## Pr<sub>2</sub>CSe in P6<sub>3</sub>/mmc
ML-r2SCAN meta-GGA results
plasma frequency: 0.70 eV

## Cu<sub>10</sub>Rh<sub>5</sub>Au<sub>6</sub> in P4/m
ML-r2SCAN meta-GGA results
plasma frequency: 3.84 eV

## Mn<sub>8</sub>Co<sub>2</sub>N in Fm-3
ML-r2SCAN meta-GGA results
plasma frequency: 1.61 eV

## Ti<sub>5</sub>V<sub>2</sub>Zn<sub>3</sub>SnPd<sub>6</sub> in Immm
ML-r2SCAN meta-GGA results
plasma frequency: 2.08 eV

## Ca2Sc3Fe2Sb10 in C2/c
ML-r2SCAN meta-GGA results
plasma frequency: 2.52 eV

## Zr<sub>14</sub>Ga<sub>7</sub>Si<sub>18</sub>GeRu<sub>40</sub> in P2<sub>1</sub>/c
ML-r2SCAN meta-GGA results
plasma frequency: 2.13 eV

## SmRh<sub>2</sub>Ge<sub>2</sub>O in I4/mmm
ML-r2SCAN meta-GGA results
plasma frequency: 3.75 eV

## KCuHfTe3 in Cmcm
ML-r2SCAN+rVV10 results
plasma frequency: 0.44 eV